Approximate values from a learned model (not calculations).

At the ML-r²SCAN level, Sr7ScMnZn4Ga2 [R-3m, rhombohedral] shows an estimated energy gap of 0.00 eV.
According to an ML model of a dielectric-dependent hybrid + SOC, SrHf0.5Ti0.5O3/LaYO3 on BaSnO3(001) (remark: this method failed a lab check) has a CBO (second layer − the first layer) of 2.35 eV.
At the ML-r²SCAN level, Ru2Si on β-Ga2O3(100) shows an areal energy density of the interface of 1.75 J/m^2.
According to ML-r²SCAN, Zr6Cu5Zn [Immm] has an unscreened plasma frequency of 3.07 eV.
At the ML-r2SCAN+rVV10 level, melt-quenched amorphous In2O3-La2O3-HfO2 (24.6 mol% HfO2 and 17.5 mol% La2O3, balance In2O3) (remark: a learned potential made the glass) shows a ρ of 7.10 g/cc.
According to ML-r2SCAN+rVV10, N11H20GePd [P-1, triclinic] has a CBM effective mass of 5.6 m_0.
According to ML-r²SCAN, Mg3Cr2F12 [P2_1/c, monoclinic] has an estimated energy gap of 3.10 eV.
At the ML-r²SCAN level, Cs2U3HfO12 [R-3m, rhombohedral] shows a shear modulus μ of 41.6 GPa.